These calculated values have been blurred a little, so none is exact

polar orthorhombic HfO2, nearest-neighbor pair of a Mg_Hf substitution and C replacing an O atom by approximate HSE06 => +2/+1 charge-state transition energy above the VBM 3.24 eV